Surrogate-model predictions for real and hypothetical materials (not calculations):

Q: What does ML-r2SCAN+rVV10 with HSE06 band edges give for the AuAl$_{2}$(111)–ML SnO interface (remark: this method failed a lab check)?
A: The electron barrier is 1.62 eV.

Q: What does ML-r2SCAN+rVV10 with HSE06 band edges give for the Nb(110)–ML h-BN interface (remark: this method failed a lab check)?
A: The electron barrier is 1.95 eV.

Task: estimate the ML-r2SCAN+rVV10 with HSE06 band edges result for the In(101)–ML MoS$_{2}$ interface (remark: this method failed a lab check).
Answer: electron barrier 0.24 eV

Task: estimate the ML-r2SCAN+rVV10 with HSE06 band edges result for the Pd(111)–ML GaS interface (remark: this method failed a lab check).
Answer: electron barrier 1.16 eV

Task: estimate the ML-r2SCAN+rVV10 with HSE06 band edges result for the TiS$_{2}$–ML BiOI interface (remark: this method failed a lab check).
Answer: electron barrier 1.06 eV

Q: What does ML-r2SCAN+rVV10 with HSE06 band edges give for the HfN(100)–ML ZrS$_{2}$ interface (remark: this method failed a lab check)?
A: The electron barrier is 0.32 eV.

Q: What does ML-r2SCAN+rVV10 with HSE06 band edges give for the CoSi$_{2}$(111)–ML α-In$_{2}$Se$_{3}$ (octahedral In down) interface (remark: this method failed a lab check)?
A: The electron barrier is -0.38 eV.

Task: estimate the ML-r2SCAN+rVV10 with HSE06 band edges result for the RuAl(110)–ML GaSe interface (remark: this method failed a lab check).
Answer: electron barrier 1.00 eV

Q: What does ML-r2SCAN+rVV10 with HSE06 band edges give for monolayer MoTe2 on Bi(01-12) (remark: this method failed a lab check)?
A: The electron barrier is 0.51 eV.

Q: What does ML-r2SCAN+rVV10 with HSE06 band edges give for the WSi$_{2}$(110)–ML MoTe$_{2}$ interface (remark: this method failed a lab check)?
A: The electron barrier is 0.55 eV.

Task: estimate the ML-r2SCAN+rVV10 with HSE06 band edges result for the Co(10$\bar{1}$0)–ML PtS$_{2}$ interface (remark: this method failed a lab check).
Answer: electron barrier 1.31 eV

Task: estimate the ML-r2SCAN+rVV10 with HSE06 band edges result for the NbN(100)–ML Bi$_{2}$Se$_{3}$ interface (remark: this method failed a lab check).
Answer: electron barrier -0.86 eV

Q: What does ML-r2SCAN+rVV10 with HSE06 band edges give for the Ta$_{2}$Se–ML Bi$_{2}$Se$_{3}$ interface (remark: this method failed a lab check)?
A: The electron barrier is -0.78 eV.

Task: estimate the ML-r2SCAN+rVV10 with HSE06 band edges result for the Ag(111)–ML Bi$_{2}$Se$_{3}$ interface (remark: this method failed a lab check).
Answer: electron barrier -0.89 eV

Q: What does ML-r2SCAN+rVV10 with HSE06 band edges give for the Zn(10$\bar{1}$0)–ML BiOCl interface (remark: this method failed a lab check)?
A: The electron barrier is -0.22 eV.

Task: estimate the ML-r2SCAN+rVV10 with HSE06 band edges result for the Ta(111)–ML WS$_{2}$ interface (remark: this method failed a lab check).
Answer: electron barrier 0.62 eV

Task: estimate the ML-r2SCAN+rVV10 with HSE06 band edges result for the graphite–ML α-In$_{2}$Se$_{3}$ (octahedral In down) interface (remark: this method failed a lab check).
Answer: electron barrier -0.17 eV

Q: What does ML-r2SCAN+rVV10 with HSE06 band edges give for monolayer HfSe2 on Ru(11-20) (remark: this method failed a lab check)?
A: The electron barrier is 0.40 eV.

Task: estimate the ML-r2SCAN+rVV10 with HSE06 band edges result for monolayer HfSe2 on Cr(100) (remark: this method failed a lab check).
Answer: electron barrier 0.33 eV

Task: estimate the ML-r2SCAN+rVV10 with HSE06 band edges result for monolayer BiOBr on Cd(0001) (remark: this method failed a lab check).
Answer: electron barrier -0.45 eV

Task: estimate the ML-r2SCAN+rVV10 with HSE06 band edges result for the Bi(01$\bar{1}$2)–ML Bi$_{2}$Se$_{3}$ interface (remark: this method failed a lab check).
Answer: electron barrier -0.75 eV

Q: What does ML-r2SCAN+rVV10 with HSE06 band edges give for monolayer MoSi2N4 on Ga(010) (remark: this method failed a lab check)?
A: The electron barrier is 0.79 eV.

Task: estimate the ML-r2SCAN+rVV10 with HSE06 band edges result for the ZrTe$_{2}$–ML WSi$_{2}$N$_{4}$ interface (remark: this method failed a lab check).
Answer: electron barrier 2.01 eV

Task: estimate the ML-r2SCAN+rVV10 with HSE06 band edges result for the Ga(010)–ML ZrNCl interface (remark: this method failed a lab check).
Answer: electron barrier 0.23 eV

Task: estimate the ML-r2SCAN+rVV10 with HSE06 band edges result for the NbSe$_{2}$–ML PtSe$_{2}$ interface (remark: this method failed a lab check).
Answer: electron barrier 1.34 eV

Task: estimate the ML-r2SCAN+rVV10 with HSE06 band edges result for monolayer ZrNCl on TiN(100) (remark: this method failed a lab check).
Answer: electron barrier -0.04 eV

Q: What does ML-r2SCAN+rVV10 with HSE06 band edges give for the ZrSiTe–ML PdSe$_{2}$ interface (remark: this method failed a lab check)?
A: The electron barrier is 1.24 eV.

Task: estimate the ML-r2SCAN+rVV10 with HSE06 band edges result for monolayer PtS2 on Au(111) (remark: this method failed a lab check).
Answer: electron barrier 0.85 eV

Task: estimate the ML-r2SCAN+rVV10 with HSE06 band edges result for the Ag(110)–ML MoSe$_{2}$ interface (remark: this method failed a lab check).
Answer: electron barrier 0.44 eV

Q: What does ML-r2SCAN+rVV10 with HSE06 band edges give for the Au(100)–ML MoTe$_{2}$ interface (remark: this method failed a lab check)?
A: The electron barrier is 0.65 eV.

Q: What does ML-r2SCAN+rVV10 with HSE06 band edges give for the ZrSiS–ML SnSe interface (remark: this method failed a lab check)?
A: The electron barrier is 1.33 eV.

Task: estimate the ML-r2SCAN+rVV10 with HSE06 band edges result for the Y(0001)–ML TiS$_{3}$ interface (remark: this method failed a lab check).
Answer: electron barrier -0.04 eV